| crystal | space group | method | remark | highest phonon wavenumber at q = 0 (without LO–TO splitting) [cm⁻¹] |
|---|---|---|---|---|
| Ca8HfPdO12 | R-3c | ML-PBEsol+U | without LO-TO splitting | 626 |